Estimates, from a fitted model

For each compound: ML-estimated band gap [electron volts]; ML-estimated bulk modulus B [GPa]; ML-estimated melting temperature T_m [K]; ML-estimated Debye temperature Θ_D [kelvin]; ML-estimated atomic volume [Å³]
KSm0.96Y0.04GeSe4 | 2.2 23.7 1176 181 28.8
ZrO0.4Se1.6 | 1.3 45.7 1622 239 22.1
Rb2SI2Br4 | 1.8 13.6 671 124 35.6
ScV2BiO8 | 2.5 108 1474 369 13.16
Rb1.56Ni0.6Ti7.4Se16 | 0.10 34.5 1331 202 24.2
AlN0.92Ga0.08 | 5.5 196 2393 874 10.78
Li0.97Na0.03I | 6.0 19.8 737 196 27.3
TlCu3TiSe4 | 1.5 41.8 1114 202 22.7
Ce0.99Y0.01O2 (Fm-3m) | 3.2 210 2918 456 13.23
Sn2SbS1.39Se0.61I3 | 1.6 20.7 678 146 33.2
Cs2NbCuTe4 | 1.5 15.2 1066 124 38.9
LiBi3(BrO2)2 | 3.0 49.6 1040 201 18.70
CdTlGaO4 | 2.1 151 1459 309 13.13
NaCrCu3F10 | 3.2 49.3 989 350 12.05
Zn0.19Hg0.81Se | 0.42 55 1080 161 27.3
GdLiS1.4Se0.6 | 3.1 50 1673 278 21.8
MgSiAg2Te4 | 1.8 40.9 996 171 30.0
Ca3Mn1.3Ru0.7O7 | 1.0 142 1853 504 11.69
P1.9Se5Ta0.1 | 1.9 13.2 616 159 27.9
Sr2Bi2Se5 | 0.8 43.2 1301 198 29.2
Cu2SeSnS2 | 1.0 67 997 260 21.1
Cu2Zn0.3Cd0.7SnS4 | 1.4 67 1210 280 20.9
KAg4S3 | 1.3 41.4 1017 177 21.7
AsSe0.05S0.95 (P2_1/c) | 2.3 11.8 585 175 25.0